Estimated by a model fitted to DFT

- V₂AlC(0001)/SrS(100) junction: surrogate r2SCAN+rVV10 (remark: this method failed a lab check: work of separation) work of separation 1.31 J/m²
- Nb₃Se₄(101̄0)/Zr₂Se(110) junction: surrogate r2SCAN+rVV10 work of separation 2 J/m²
- Al₂O₃(0001) (corundum type) covered by Ti(0001): surrogate r2SCAN+rVV10 (remark: this method failed a lab check: a work of adhesion's change between two substrates) work of separation 2.1 J/m²
- YZn(110)/SiO₂(110) (I4̄2d) junction: surrogate r2SCAN+rVV10 (remark: this method failed a lab check: work of separation) work of separation 2.44 J/m²
- BaAg₂(112)/TaRu(101) junction: surrogate r2SCAN+rVV10 work of separation 2.26 J/m²
- YPtSb(110)/Nb₂O₅(001) junction: surrogate r2SCAN+rVV10 work of separation 1.5 J/m²
- Mo₃Ga(111)/InN(0001)B junction: surrogate r2SCAN+rVV10 (remark: this method failed a lab check: work of separation) work of separation 4.24 J/m²
- C2/m TaAs2(10-1) on Pnma PtSi(101): surrogate r2SCAN+rVV10 work of separation 1.6 J/m²
- TiAl-terminated antiperovskite-structured Ti₃AlN(001) covered by AgMg(110): surrogate r2SCAN+rVV10 (remark: this method has passed no lab check, and failed one on pairs that react) work of separation 2.11 J/m²
- TiN(100)/AuZn(100) junction: surrogate r2SCAN+rVV10 work of separation 1.45 J/m²
- P21/m ZrSe3(001) on R-3c CaCO3(10-14): surrogate r2SCAN+rVV10 work of separation 0.26 J/m²
- Pm-3m TmAu(100) on I4/mmm Y2BiO2(101): surrogate r2SCAN+rVV10 work of separation 2.07 J/m²
- PrCd(100)/B₁₃C₂(011̄2) junction: surrogate r2SCAN+rVV10 work of separation 3.88 J/m²
- PrH₂(110)/LaSF(001) junction: surrogate r2SCAN+rVV10 (remark: this method failed a lab check: work of separation) work of separation 0.93 J/m²
- Ti₆Ge₅(010)/TmMg(100) junction: surrogate r2SCAN+rVV10 work of separation 2.81 J/m²
- ScAuSn(110)/Mg₂Si(110) junction: surrogate r2SCAN+rVV10 work of separation 2.38 J/m²
- Mo₃B₂(201)/CsCl(100) junction: surrogate r2SCAN+rVV10 (remark: this method failed a lab check: work of separation) work of separation 0.82 J/m²
- LaZn₅(0001)/V₃S(110) junction: surrogate r2SCAN+rVV10 work of separation 2.61 J/m²
- Pm-3m YMg(100) on Pm-3m PaIr3(100): surrogate r2SCAN+rVV10 work of separation 4.3 J/m²
- Pb(110)/LaNi₂(100) junction: surrogate r2SCAN+rVV10 work of separation 2.05 J/m²
- SrPd₅(112̄1)/Pt(110) junction: surrogate r2SCAN+rVV10 work of separation 3.49 J/m²
- VTc(100)/NdPdBi(110) junction: surrogate r2SCAN+rVV10 (remark: this method failed a lab check: work of separation) work of separation 2.86 J/m²
- YSe(100)/HfTe₃(001) junction: surrogate r2SCAN+rVV10 work of separation 1.21 J/m²
- Nb₃B₂(110)/TiSb₂(110) junction: surrogate r2SCAN+rVV10 work of separation 3 J/m²